Estimated by a model fitted to DFT

With ML-estimated HSE06, we obtain for the Li_Hf–Re_Hf pair in monoclinic hafnium dioxide (space group P21/c, monoclinic) (remark: shallow levels aren't counted) a transition level above valence band (-2/-3) of 4.45 eV.